Compound, Space group, System, Method, Remark, Result
Zn2Ga2MoO7, P-6, -, ML-DFT-HSE06, -, electronic part of the relative permittivity (ε_el) 4.2
"ZrH in contact with Si(001), with In segregation", -, -, ML-r2SCAN with HSE06 band edges, this method failed a lab check, electron Schottky barrier 0.3 eV
In3GaO6, Ia-3, Mg on Ga's site, ML-DD-RSH-CAM, further charges may be stable, transition level ε(1−/0) measured from the VBM 1.4 eV
I4/mcm V5Si3(100) on Ia-3 Mg3P2(110), -, -, ML-r2SCAN+rVV10, this method failed a lab check, work of separation 2.5 J/m²
orthorhombic WO3, "Pbcn, No. 60", "copper interstitial (Cu_i), in the growth regime where the defect forms most readily", ML-r2SCAN with HSE06 band edges, further charges may be stable, formation energy ΔE_f with the Fermi level at the center of the bandgap -1.3 eV
1L MoTe2 in contact with Tl(10-10), -, -, ML-r2SCAN+rVV10 with HSE06 band edges, this method failed a lab check, electron Schottky barrier 0.4 eV
ScAlSiO5, "Pmma, No. 51", "(011) slab, from the bulk band edges", ML-DFT-HSE06, -, valence band maximum below the vacuum level 8.2 eV
BaGaMo6, "R-3m, No. 166", -, ML-DFT-r2SCAN, -, compression modulus 108 GPa
Nb, Im-3m, dilute Ag solute, ML-DFT-r2SCAN, -, enthalpy of solution from the pure element 0.7 eV
CdMgSe2, "Pmn21, No. 31", "(100) slab, from the bulk band edges", ML-r2SCAN+rVV10, -, valence band maximum below the vacuum level 6.3 eV
tetragonal RbN3(112) covered by tetragonal MgF2(110), -, -, ML-r2SCAN+rVV10 with HSE06 band edges, -, band offset VBM(MgF2) − VBM(RbN3) -3.9 eV
La2Sn5 in contact with 4H-SiC(0001), -, -, ML-r2SCAN with HSE06 band edges, this method failed a lab check, electron Schottky barrier 1.3 eV
BaOs2, "Fd-3m, No. 227", -, ML-DFT-HSE06, -, predicted energy band gap 0.0 eV
orthorhombic BaNb2O6(001)/tetragonal CuAlS2(101), -, -, ML-r2SCAN+rVV10, this method failed a lab check, work of separation 1.0 J/m²
Al2Pt2O7, Fd-3m, -, ML-r2SCAN+U, without LO-TO splitting, maximum zone-center phonon frequency (no LO-TO splitting) 795 cm-1
amorphous Al65Ti19As16 oxide, -, -, ML-DFT-r2SCAN, a learned potential made the glass, predicted bandgap with tail states 3.2 eV
YH2 in contact with Ge(111), -, -, ML-r2SCAN with HSE06 band edges, this method failed a lab check, electron Schottky barrier 0.4 eV
"amorphous Se-Si-Zr (32 at.% Si and 23 at.% Zr, balance Se)", -, -, ML-r2SCAN+rVV10, a learned potential made the glass, Young's modulus 46 GPa
P42/mnm TiO2(110) on Pmn21 AgCd2GaS4(100), -, -, ML-r2SCAN+rVV10 with HSE06 band edges, -, band offset VBM(TiO2) − VBM(AgCd2GaS4) -1.7 eV
MgPd5Zn2, "I4/mmm, No. 139", -, ML-DFT-r2SCAN, -, predicted energy band gap 0.0 eV
InSiO3, P-31m, N on O's site, ML-DD-RSH-CAM, further charges may be stable, transition level ε(0/1+) measured from the VBM 1.3 eV
orthorhombic LaGaO3(100)/rhombohedral NaYS2(10-11), -, -, ML-r2SCAN+rVV10, this method failed a lab check, work of separation 1.1 J/m²
a-B0.7Al0.3O1.5 in contact with GaN, -, -, ML-r2SCAN with hybrid band edges, a learned potential made the glass; this method failed a lab check, band offset CBM(B0.7Al0.3O1.5) − CBM(GaN) 4.3 eV
ScGa2 on 3C-SiC(110), -, -, ML-DFT-r2SCAN, -, interface energy E_int 1.9 J/m²
Y2Si3Ir2O3, "Pm, No. 6", -, ML-DFT-r2SCAN, -, Drude plasma energy ħΩ_p 3.3 eV
KO3, P21/c, "(001) surface, from the bulk band edges", ML-DFT-r2SCAN, -, valence band maximum below the vacuum level 5.3 eV
NaTmGe, "Pnma, No. 62", -, ML-DFT-r2SCAN, -, formation enthalpy -0.6 eV atom⁻¹
PdCr3Te8, C2, -, ML-DFT-r2SCAN, -, G 13 GPa
Ir(111)/rock salt-structured LiCl(110), -, -, ML-r2SCAN+rVV10 with HSE06 band edges, -, electron Schottky barrier 4.4 eV
ScCr2Pd9, "P4/mmm, No. 123", -, ML-DFT-r2SCAN, -, formation enthalpy -0.4 eV atom⁻¹
CaAu2O4, "I41/a, No. 88", erbium incorporated on the calcium sublattice (ErCa), ML-DD-RSH-CAM, further charges may be stable; 4f levels left out, transition level ε(0/1+) measured from the VBM 3.4 eV
CoAl(110)/SiO2(001) (α-cristobalite type), -, -, ML-r2SCAN+rVV10 with HSE06 band edges, -, electron Schottky barrier 3.3 eV